ML-r²SCAN+rVV10 gives LiSr8Zn15Sb16 (Cm) an energy of formation of -0.62 eV/atom.

ML-DFT-r2SCAN gives AsHf₂P (P6₃/mmc, no. 194) an energy of formation of -1.35 eV/atom.